Surrogate-model predictions

Within ML-predicted HSE06, As on B's site next to Ga on B's site in zinc-blende BAs is found to have a binding energy of the complex formed via As_B(0) + Ga_B(0) → As_B–Ga_B(0) of 0.05 eV.
W substituting for Hf beside Li substituting for Zr in HfZrO4 (space group Pc) (an ordered alloy) was studied in ML-predicted HSE06, where its binding energy (positive if they attract) (Li_Zr(-3) + W_Hf(-3) → Li_Zr–W_Hf(-6)) equals -1 eV.
A nearest-neighbor pair of interstitial manganese and a phosphorus atom occupying a carbon site in diamond was studied in ML-predicted HSE06, where its binding energy (positive if they attract) (P_C(+1) + Mn_i(+1) → P_C–Mn_i(+2)) equals -0.82 eV.
An extra, interstitial Li atom beside a P atom occupying a Ge site in diamond-cubic Ge was studied in surrogate HSE06, where its binding energy (positive if they attract) (between neutral defects) equals 0.02 eV.
The first-neighbour pair formed by Y substituting for Zr and the Fe_Zr substitutional defect in monoclinic ZrO2 was studied in estimated HSE06, where its binding energy (positive if they attract) (Fermi level at the host's own trapped hole's level) equals 0.4 eV.
Within estimated HSE06 hybrid DFT, Li at an interstitial site adjacent to vanadium at an interstitial site in 2H-tungsten diselenide (space group P63/mmc) is found to have a binding energy of the complex (positive if bound) for Fermi level at the valence band maximum of -0.68 eV.
Within ML-estimated HSE06, the N_O-Cl_i complex in cubic Y2O3 (space group Ia-3) is found to have a binding energy for all-neutral constituents of 1.12 eV.
Within ML-predicted HSE06, Na on the Ga sublattice immediately neighbouring the O vacancy in β-Ga2O3 is found to have a pair binding energy (Na_Ga(0) + v_O(+2) → Na_Ga–v_O(+2)) of 1.23 eV.